ML-r2SCAN+rVV10 gives hexagonal MoS2(0001)/orthorhombic Ta3N5(110) (remark: this method failed a lab check) an ideal work of separation (W_sep) of 0.46 J m-2.